| Crystal | Theory | Remark | Density ρ [g/cm3] |
|---|---|---|---|
| amorphous Si72Ti16Al12 oxynitride with 46% N | ML-r2SCAN+rVV10 | a learned potential made the glass | 2.96 |
| amorphous Zn0.45Ti0.33W0.15In0.07O1.66 | ML-r2SCAN+rVV10 | a learned potential made the glass | 5.46 |
| amorphous Fe58B20W22 | ML-r2SCAN | a learned potential made the glass | 10.87 |
| amorphous Te0.56Hf0.26Se0.18 | ML-r2SCAN+rVV10 | a learned potential made the glass | 6.90 |
| amorphous Co46B48C6 | ML-r2SCAN | a learned potential made the glass | 7.06 |
| amorphous Te0.56Ge0.29Se0.1Si0.05 | ML-r2SCAN+rVV10 | a learned potential made the glass | 5.08 |
| amorphous Ni0.5La0.24Cu0.23In0.03 | ML-r2SCAN | a learned potential made the glass | 7.88 |
| amorphous Si0.85Lu0.1Al0.05Ox | ML-r2SCAN+rVV10 | a learned potential made the glass | 2.82 |
| amorphous Co0.66P0.22Al0.08Si0.04 | ML-r2SCAN | a learned potential made the glass | 7.33 |
| amorphous Sb5S64Te31 | ML-r2SCAN+rVV10 | a learned potential made the glass | 3.72 |
| amorphous C40Si32Mg28 | ML-r2SCAN | a learned potential made the glass | 3.40 |
| amorphous Zr0.53Co0.24B0.23 | ML-r2SCAN | a learned potential made the glass | 6.80 |
| amorphous Sr0.48Si0.37Al0.15O1.45 | ML-r2SCAN+rVV10 | a learned potential made the glass | 3.62 |
| amorphous Ni0.73Zr0.11Ca0.11Ta0.05 | ML-r2SCAN | a learned potential made the glass | 7.86 |
| amorphous Ni0.55Ti0.42Si0.03 | ML-r2SCAN | a learned potential made the glass | 6.80 |
| amorphous As0.63Sb0.28Ge0.09 | ML-r2SCAN+rVV10 | a learned potential made the glass | 5.38 |
| amorphous Co0.56P0.3Fe0.14 | ML-r2SCAN | a learned potential made the glass | 7.51 |
| amorphous Pb0.51La0.49O1.25 | ML-r2SCAN+rVV10 | a learned potential made the glass | 7.18 |
| amorphous Se0.33Si0.32Te0.28Sb0.07 | ML-r2SCAN+rVV10 | a learned potential made the glass | 3.95 |
| amorphous Hf0.8Y0.2Ox | ML-r2SCAN+rVV10 | a learned potential made the glass | 8.69 |
| amorphous Zn0.66W0.16Ge0.1Si0.08O1.5 | ML-r2SCAN+rVV10 | a learned potential made the glass | 5.52 |
| amorphous Se0.62Te0.17In0.12As0.09 | ML-r2SCAN+rVV10 | a learned potential made the glass | 5.00 |
| amorphous Al0.76Hf0.19Ti0.05Ox | ML-r2SCAN+rVV10 | a learned potential made the glass | 4.76 |
| amorphous Te0.45Ga0.43Ge0.12 | ML-r2SCAN+rVV10 | a learned potential made the glass | 5.39 |